Machine-learning estimates, not calculations

formula	method	remark	W_sep [J/m^2]
Fm-3m LaSe(100) on Pm-3m RuAl(110)	estimated r2SCAN+rVV10	-	2.32
Pm-3m ThRh3(100) on Fm-3m Pd(110)	estimated r2SCAN+rVV10	-	4.24
Dy(0001)/TaC(100) junction	estimated r2SCAN+rVV10	-	2.88
VNi3(112)/VTc(110) junction	estimated r2SCAN+rVV10	-	5.38
FeF2(101)/HfSiO4(110) junction	estimated r2SCAN+rVV10	-	1.71
AuZn(110)/ScSi(010) junction	estimated r2SCAN+rVV10	-	2.38
AlP(100)/CaHI(001) junction	estimated r2SCAN+rVV10	-	0.33
W2B(211)/KDyS2(10-14) junction	estimated r2SCAN+rVV10	this method failed a lab check: work of separation	1.48